{"formula": "Zr4TaN4", "sg": "I4/m, No. 87", "case": "neutral tantalum vacancy (V_Ta), tantalum chemical potential at its upper limit", "xc": "ML-r2SCAN", "change of net moment [μB]": 0.0}
{"formula": "Fe2Co3Cu9Au6O24", "sg": "P2/m", "xc": "ML-r2SCAN+U", "volume [Å³ per atom]": 11}
{"formula": "RhCuSbAu", "sg": "P4mm, No. 99", "xc": "ML-r2SCAN", "cohesive energy with spin-orbit coupling [eV/atom]": 3.9}
{"formula": "PtSrAuBi", "sg": "Fmm2, No. 42", "xc": "ML-r2SCAN+rVV10", "widest phonon gap [cm-1]": 4}
{"formula": "TiTa2B6", "sg": "I-43m, No. 217", "xc": "ML-r2SCAN", "predicted band gap with spin-orbit coupling [eV]": 0.0}
{"formula": "Ba2NbO3N", "sg": "Immm, No. 71", "xc": "ML-r2SCAN", "distance to the next conduction band [eV]": 0.8}
{"formula": "Ba2Al7AsN6O6", "sg": "Pnma, No. 62", "xc": "ML-r2SCAN shifted to the HSE06 gap", "onset of direct absorption at 1 per μm [eV]": 5.1}
{"formula": "Sr2Hf3Pt", "sg": "R-3m, No. 166", "xc": "ML-r2SCAN", "absorption of a small sphere in water (400 to 700 nm) [μm²/μm³]": 22}
{"formula": "Y3PdPt", "sg": "P-1, No. 2", "xc": "ML-r2SCAN", "volume [Å³ per atom]": 25}
{"formula": "ErSrSi3", "sg": "Cmmm", "xc": "ML-r2SCAN", "absorption of a small sphere in water (400 to 700 nm) [μm²/μm³]": 16}
{"formula": "Ba4AlTaO8", "sg": "Cmmm", "xc": "ML-r2SCAN", "vibrational free energy (1000 K) [meV/atom]": -279}
{"formula": "ScIn2CrS6", "sg": "R3, No. 146", "xc": "ML-HSE06", "refractive index": 2.7}
{"formula": "Nb4C2SiAs", "sg": "P-6m2", "xc": "ML-r2SCAN", "resistivity times mean free path along best axis [×10⁻¹⁶ Ω m²]": 14}
{"formula": "FrRaHgSb", "sg": "F-43m, No. 216", "xc": "ML-r2SCAN", "total infrared intensity [km/mol]": 577}
{"formula": "SrAl3Zr3", "sg": "Cmc21, No. 36", "xc": "ML-r2SCAN", "hydrostatic bulk modulus [GPa]": 74}
{"formula": "Y2Ni2Si2N", "sg": "C2/m", "xc": "ML-r2SCAN", "remark": "probably metallic, and in good metals electrons carry most of the heat", "minimum lattice thermal conductivity [W/(m K)]": 1.2}
{"formula": "Rb2BaTa2O7", "sg": "I4/mmm, No. 139", "xc": "ML-r2SCAN", "hole mass (in the ab plane) [m_e]": 2.6}
{"formula": "Ta2Nb2ZnFe4Co9", "sg": "F-43m, No. 216", "xc": "ML-r2SCAN", "Young's modulus [GPa]": 244}
{"formula": "Sr2SnS4", "sg": "P21/c, No. 14", "xc": "ML-r2SCAN+rVV10", "vibrational free energy (1000 K) [meV/atom]": -404}
{"formula": "Rb2PbBr6", "sg": "Fm-3m, No. 225", "xc": "ML-r2SCAN+rVV10", "vibrational free energy (50 K) [meV/atom]": 12}
{"formula": "KCa2SbCl8", "sg": "P2/m", "xc": "ML-r2SCAN with spin–orbit coupling", "conduction spin splitting coefficient α [eV Å]": 0.000}
{"formula": "Li2Sc7GaS13", "sg": "Pmn21, No. 31", "case": "for T = 300 K", "xc": "ML-r2SCAN+rVV10", "lattice thermal conductivity (c) [W/(m K)]": 2.9}
{"formula": "Ti2In7CoO16", "sg": "R-3c", "xc": "ML-r2SCAN", "lead of parallel spins over the best other order [meV per magnetic atom]": 0}
{"formula": "Rb2Pt5Se6", "sg": "P21/c", "xc": "ML-r2SCAN with spin–orbit coupling", "r2SCAN gap with the coupling [eV]": 1.0}
{"formula": "KTl3Zn2Cu2F12", "sg": "P-1, No. 2", "xc": "ML-r2SCAN shifted to the HSE06 gap", "onset of direct absorption at 10 per μm [eV]": 4.5}
{"formula": "BaLuRh4O7", "sg": "P1, No. 1", "xc": "ML-r2SCAN+U", "hole density of states mass [m_e]": 5}
{"formula": "ScMnB2", "sg": "Pnma, No. 62", "xc": "ML-r2SCAN", "rms Fermi velocity [×10⁵ m/s]": 2.1}
{"formula": "Cs4Se3", "sg": "R-3m, No. 166", "xc": "ML-r2SCAN+rVV10", "universal anisotropy index": 1.2}
{"formula": "LiCoPO4", "sg": "C2/c", "xc": "ML-r2SCAN+U and HSE06", "electronic polarisability [Å³ per formula unit]": 6.6}
{"formula": "Zr2Ir5Pt", "sg": "Pbam, No. 55", "xc": "ML-r2SCAN", "mean interband ε2 from 800 to 2500 nm": 36}
{"formula": "MnAg8", "sg": "I4/mmm, No. 139", "xc": "ML-r2SCAN+rVV10", "magnetisation [T]": 0.02}
{"formula": "P63/mmc Ho(10-10) on P-3m1 SnSe2(0001)", "xc": "ML-r2SCAN+rVV10", "interface dipole [eV]": -2.0}